Surrogate-model predictions

Compound; Space group; Case; Theory; Remark; Result
monoclinic HfO2; -; interstitial Li next to interstitial Li; ML-predicted HSE06; shallow levels aren't counted; +2/0 level relative to the VBM 4.99 eV
wurtzite AlN; -; nearest-neighbor pair of a Nb atom occupying an Al site and Ga replacing an Al atom; ML-estimated HSE06; shallow levels aren't counted; thermodynamic charge transition level (-1/-2) from the valence band 5.56 eV
cubic GaAs; -; W on Ga's site next to interstitial Li; ML-estimated HSE06; shallow levels aren't counted; ε(+3/+2) above the valence band maximum 0.06 eV
α-quartz SiO2; P3221; Na_Si-Li_i pair; ML-HSE06; shallow levels aren't counted; transition level for -1/-2 relative to the VBM 3.69 eV
4H-SiC; P63mc; vanadium (V, which isn't a vacancy) on Si's site next to interstitial Mn; estimated HSE; shallow levels aren't counted; transition level above valence band (+1/0) 1.64 eV
quartz-type GeO2; -; 1NN complex of B occupying one Ge site with Br occupying one O site; estimated HSE06; shallow levels aren't counted; +1/0 ionization level above the VBM 0.72 eV
β-Ga2O3; -; Fe on Ga's site next to interstitial K; surrogate HSE06; shallow levels aren't counted; position of the +1/0 level above the VBM 3.19 eV